Compound  Functional  Remark  Work of separation [J/m²]
TbTe(100) on InGaN₂(010) [wurtzite (10-10)]  ML-r²SCAN+rVV10  this method failed a lab check  1.9
GdNbO₄(110) on SiO₂(100) [P4₁2₁2]  ML-r²SCAN+rVV10  this method failed a lab check  2.6
BiGaO₃(001) on NaCl(100)  ML-r²SCAN+rVV10  this method failed a lab check  0.5
TaMoN(001) on YZn(100)  ML-r²SCAN+rVV10  this method failed a lab check  2.3
Fm-3m NaI(100) on Fm-3m AgCl(100)  ML-r²SCAN+rVV10  this method failed a lab check  0.5
K(100) on NiBr₂(0001)  ML-r²SCAN+rVV10  this method failed a lab check  0.8
CuBSe₂(101) on tetragonal Ca₂SnO₄(001)  ML-r²SCAN+rVV10  this method failed a lab check  0.8
I41/a ZrGeO4(001) on Pnnm OsAs2(101)  ML-r²SCAN+rVV10  this method failed a lab check  1.0